Learned estimates of DFT results for possibly hypothetical materials.

ML-r2SCAN meta-GGA gives monoclinic La2Ce3Y4N10 (No. 12) a predicted electronic band gap of 1.0 eV.